Approximate values from a learned model for materials that may not exist (not calculations)

| Compound | Method | Remark | E<sub>form</sub> [eV per atom] |
|---|---|---|---|
| amorphous Se38Zr33Mg29 oxide | ML-r²SCAN+rVV10 | a learned potential made the glass | -2.47 |
| tantalum hafnium zirconium oxide glass (Hf/(Ta+Hf+Zr) = 0.25, Zr/(Ta+Hf+Zr) = 0.24) | ML-r²SCAN+rVV10 | a learned potential made the glass | -3.33 |
| amorphous H52N19Co22Si7 at 1.727 g/cm³ | ML-r²SCAN+rVV10 | a learned potential made the glass | -0.17 |
| C-Al-N glass (21 at.% Al and 20 at.% N, balance C, 2.851 g/cc) | ML-r²SCAN+rVV10 | a learned potential made the glass | -0.06 |
| amorphous Bi17Ga2Se81 | ML-r²SCAN+rVV10 | a learned potential made the glass | -0.05 |
| InTe glass | ML-r²SCAN+rVV10 | a learned potential made the glass | -0.34 |
| Si-Cr-N glass (11 at.% Cr and 9 at.% N, balance Si, 2.227 g/cc) | ML-r²SCAN+rVV10 | a learned potential made the glass | 0.09 |
| amorphous Co88Mg9Ta3 oxide | ML-r²SCAN+rVV10 | a learned potential made the glass | -1.76 |
| yttrium hafnium oxide glass (Hf/(Y+Hf) = 0.28) | ML-r²SCAN+rVV10 | a learned potential made the glass | -3.77 |
| amorphous Si67Ba29Y4 oxynitride with 35% N | ML-r²SCAN+rVV10 | a learned potential made the glass | -2.45 |
| AlHfSiON glass (22.5 at.% Al, 12.5 at.% Hf, 6.7 at.% Si, 30.9 at.% O and 27.4 at.% N) | ML-r²SCAN+rVV10 | a learned potential made the glass | -2.38 |
| silicon tantalum oxide glass (Ta/(Si+Ta) = 0.3) | ML-r²SCAN+rVV10 | a learned potential made the glass | -2.98 |
| amorphous Fe71P16Li13 | ML-r2SCAN meta-GGA | a learned potential made the glass | -0.10 |
| SiAlCaON glass (23.3 at.% Si, 17.7 at.% Al, 2.2 at.% Ca, 19.9 at.% O and 36.9 at.% N) | ML-r²SCAN+rVV10 | a learned potential made the glass | -1.82 |
| Ga-N glass (33 at.% N, balance Ga, 2.618 g/cc) | ML-r²SCAN+rVV10 | a learned potential made the glass | -0.19 |
| amorphous Fe67Mg24Mo5B4 | ML-r2SCAN meta-GGA | a learned potential made the glass | 0.18 |
| Te-S-Sb-Se glass (27 at.% S, 22 at.% Sb and 21 at.% Se, balance Te) | ML-r²SCAN+rVV10 | a learned potential made the glass | -0.04 |
| strontium lanthanum phosphorus oxide glass (La/(Sr+La+P) = 0.29, P/(Sr+La+P) = 0.06) | ML-r²SCAN+rVV10 | a learned potential made the glass | -3.20 |
| indium silicon tungsten oxide glass (Si/(In+Si+W) = 0.23, W/(In+Si+W) = 0.19) | ML-r²SCAN+rVV10 | a learned potential made the glass | -2.18 |
| Se-Te-Ge glass (32 at.% Te and 14 at.% Ge, balance Se) | ML-r²SCAN+rVV10 | a learned potential made the glass | -0.02 |
| amorphous Si87Ti13 oxide | ML-r²SCAN+rVV10 | a learned potential made the glass | -3.01 |
| Ge-Se-Sb glass (33 at.% Se and 19 at.% Sb, balance Ge) | ML-r²SCAN+rVV10 | a learned potential made the glass | -0.01 |
| S-Sb-Ge-Ti glass (28 at.% Sb, 17 at.% Ge and 16 at.% Ti, balance S) | ML-r²SCAN+rVV10 | a learned potential made the glass | -0.41 |
| Hf-Te-S glass (39 at.% Te and 14 at.% S, balance Hf) | ML-r²SCAN+rVV10 | a learned potential made the glass | -0.81 |